Machine-learning estimates, not calculations

| Formula | Space group | Case | Functional | Remark | Result |
|---|---|---|---|---|---|
| monoclinic ZrO2 | - | interstitial Mn beside Ca replacing a Zr atom | ML-estimated HSE06 | shallow levels aren't counted | thermodynamic +2/+1 level above the valence band 1.77 eV |
| InGaZnO4 | P2/m | first-neighbour pair formed by one Sn atom in place of a host In atom and S substituting for O, an ordered alloy | surrogate HSE06 | shallow levels aren't counted | ε(+3/+1) referenced to the valence band edge 0.69 eV |
| molybdenite (MoS2) | P63/mmc | nearest-neighbor pair of a F atom at an interstitial site and Zn replacing a Mo atom | ML-HSE06 | shallow levels aren't counted | -1/-2 ionization level above the VBM 0.76 eV |
| 2H-WSe2 | P63/mmc | La on W's site next to Na on W's site | ML-HSE06 | shallow levels aren't counted | transition level above valence band (-2/-3) 1.26 eV |
| 2H-AlN | - | B_Al substitution next to Ta replacing an Al atom | surrogate HSE06 | shallow levels aren't counted | transition level above valence band (-1/-2) 5.45 eV |
| wurtzite GaN | - | silver at a gallium site paired with phosphorus replacing a gallium atom | estimated HSE06 | shallow levels aren't counted | +2/+1 ionization level above the VBM 0.14 eV |
| wurtzite BeO | - | single N interstitial immediately neighbouring the Te-on-O substitution | ML-predicted HSE06 | shallow levels aren't counted | ε(+3/+2) − E_V 1.09 eV |
| rock-salt MgO | - | single B atom replacing Mg paired with Y substituting for Mg at nearest-neighbour distance | ML-HSE06 | shallow levels aren't counted | ε(+2/+1) − E_V 5.26 eV |
| β-Ga2O3 | - | Cu on Ga's site next to Hf on Ga's site | ML-predicted HSE06 | shallow levels aren't counted | transition level above valence band (+2/+1) 0.24 eV |
| o-HfO2 | Pca21 | single Lu atom replacing Hf adjacent to a single N atom replacing O | ML-predicted HSE06 | shallow levels aren't counted | ε(+2/+1) referenced to the valence band edge 1.79 eV |
| β-Si3N4 | P63/m | nearest-neighbour pair of Mg on the Si sublattice and substitutional Zr on the Si site | ML-predicted HSE06 | shallow levels aren't counted | (0/-1) level measured from the valence band maximum 0.92 eV |
| 4H-SiC | - | aluminum on the carbon site next to substitutional palladium on the silicon sublattice | ML-HSE06 | shallow levels aren't counted | (-1/-2) level measured from the valence band maximum 2.59 eV |